Values estimated by a neural network for real and hypothetical materials (not calculations).

Ga0.8125Al0.1875P/In0.3125Ga0.6875P on AlAs0.875Sb0.125(001); ML-HSE06 + spin-orbit coupling (remark: this method failed a lab check); hole barrier from the first layer into the second: 0.01 eV
interface of In<sub>0.0625</sub>Al<sub>0.9375</sub>N with In<sub>0.375</sub>Al<sub>0.625</sub>N, coherently strained to (10−10)-oriented Al<sub>0.1875</sub>Ga<sub>0.8125</sub>N; ML-HSE06 + spin-orbit coupling (remark: this method failed a lab check); hole barrier from the first layer into the second: -0.63 eV
interface of In<sub>0.8125</sub>Ga<sub>0.1875</sub>As with In<sub>0.5625</sub>Al<sub>0.4375</sub>As<sub>0.625</sub>P<sub>0.375</sub>, coherently strained to (001)-oriented InAs; ML-HSE06 + spin-orbit coupling (remark: this method failed a lab check); hole barrier from the first layer into the second: 0.20 eV
interface of InAs<sub>0.375</sub>P<sub>0.625</sub> with MgS, coherently strained to (001)-oriented Ge; ML-HSE06 + spin-orbit coupling (remark: this method failed a lab check); hole barrier from the first layer into the second: 2.44 eV
interface of GaAs with Si<sub>0.28125</sub>Ge<sub>0.71875</sub>, coherently strained to (001)-oriented In<sub>0.25</sub>Al<sub>0.75</sub>As; ML-HSE06 + spin-orbit coupling (remark: this method failed a lab check); hole barrier from the first layer into the second: -0.36 eV
interface of Hg<sub>0.3125</sub>Cd<sub>0.4375</sub>Mg<sub>0.25</sub>S with ZnS<sub>0.25</sub>Se<sub>0.75</sub>, coherently strained to (110)-oriented Ge; ML-HSE06 + spin-orbit coupling (remark: this method failed a lab check); hole barrier from the first layer into the second: -0.32 eV
In0.0625Al0.1875Ga0.75As/AlP0.625Sb0.375 on GaAs(001); ML-HSE06 + spin-orbit coupling (remark: this method failed a lab check); hole barrier from the first layer into the second: -0.04 eV
interface of Ge with Si<sub>0.125</sub>Ge<sub>0.875</sub>, coherently strained to (110)-oriented GaAs; ML-HSE06 + spin-orbit coupling (remark: this method failed a lab check); hole barrier from the first layer into the second: 0.08 eV
interface of Zn<sub>0.1875</sub>Mg<sub>0.8125</sub>S with MgS, coherently strained to (001)-oriented GaAs; ML-HSE06 + spin-orbit coupling (remark: this method failed a lab check); hole barrier from the first layer into the second: 0.25 eV
interface of InAs<sub>0.1875</sub>P<sub>0.8125</sub> with GaAs, coherently strained to (110)-oriented In<sub>0.5</sub>Ga<sub>0.5</sub>As; ML-HSE06 + spin-orbit coupling (remark: this method failed a lab check); hole barrier from the first layer into the second: -0.39 eV
In0.5625Ga0.4375As/Al0.6875Ga0.3125Sb on In0.5Ga0.5As(001); ML-HSE06 + spin-orbit coupling (remark: this method failed a lab check); hole barrier from the first layer into the second: -0.59 eV
In0.375Ga0.625As0.5625P0.4375/In0.375Ga0.625P on GaAs(001); ML-HSE06 + spin-orbit coupling (remark: this method failed a lab check); hole barrier from the first layer into the second: 0.33 eV